These calculated values have been blurred a little, so none is exact

Task: estimate the approximate HSE06 result for the Zn_Ga-F_i pair in wurtzite GaN (remark: Zn_Ga–F_i can rearrange into a lower defect; F_i can rearrange into a lower defect).
Answer: stabilization energy of the pair in Zn_Ga(-1) + F_i(0) → Zn_Ga–F_i(-1) 0.26 eV

Q: What does approximate HSE06 give for F on O's site next to Hf on La's site in hexagonal La2O3 (remark: a level of F_O(0) may be missing)?
A: The binding energy associated with F_O(0) + Hf_La(-1) → F_O–Hf_La(-1) is 0.32 eV.

Q: What does approximate HSE06 give for a complex of F substituting for O and a missing O atom in θ-Al2O3?
A: The defect-pair binding energy for F_O(-1) + v_O(0) → F_O–v_O(-1) is 0.56 eV.

Task: estimate the approximate HSE06 result for a nearest-neighbor pair of substitutional N on the O sublattice and a N_O substitution in rutile GeO2.
Answer: defect-pair binding energy for N_O(0) + N_O(0) → N_O–N_O(0) -0.23 eV

Q: What does approximate HSE06 give for a nearest-neighbor pair of yttrium substituting for hafnium and substitutional phosphorus on the silicon sublattice in HfSiO4 [I41/amd]?
A: The binding energy (positive if they attract) (P_Si(+1) + Y_Hf(0) → P_Si–Y_Hf(+1)) is 0.53 eV.

Task: estimate the approximate HSE06 result for substitutional N on the O sublattice next to a vacancy on the O site in InGaZnO4 [P2/m] (an ordered alloy) (remark: the host may rearrange around N_O–v_O(+7); N_O–v_O(+7) may not be converged; N_O(+5) may not be converged).
Answer: binding energy (positive if they attract) (N_O(+5) + v_O(+2) → N_O–v_O(+7)) -1.56 eV

Task: estimate the approximate HSE06 result for the Al-on-Si substitution paired with one Co atom in an interstitial position at nearest-neighbour distance in Si-I.
Answer: binding energy (positive if they attract) (Al_Si(-1) + Co_i(+1) → Al_Si–Co_i(0)) 0.62 eV

Task: estimate the approximate HSE06 result for Nb on Hf's site next to interstitial N in monoclinic HfO2 (remark: Nb_Hf–N_i can rearrange into a lower defect; N_i(-3) can rearrange into a lower defect; the host may rearrange around N_i(-3); N_i can rearrange into a lower defect).
Answer: binding energy for Nb_Hf(-1) + N_i(-3) → Nb_Hf–N_i(-4) -0.35 eV

Q: What does approximate HSE06 give for substitutional Ti on the Zr sublattice paired with a vacancy on the Zr site in monoclinic ZrO2 (remark: Ti_Zr–v_Zr can rearrange into a lower defect; v_Zr can rearrange into a lower defect)?
A: The stabilization energy of the pair in Ti_Zr(0) + v_Zr(-4) → Ti_Zr–v_Zr(-4) is 0.6 eV.

Task: estimate the approximate HSE06 result for F on O's site next to a vacancy of Si in orthorhombic Si2N2O (remark: the host may rearrange around v_Si(-2); v_Si can rearrange into a lower defect).
Answer: binding energy (positive if they attract) (Fermi level at mid-gap) 4.36 eV

Task: estimate the approximate HSE06 result for a Bi atom occupying a Ge site paired with Sn substituting for Ge in germanium.
Answer: binding energy of the neutral pair 0.43 eV

Q: What does approximate HSE06 give for C on S's site next to P on S's site in 2H-MoS2?
A: The E_B (neutral) is 0.6 eV.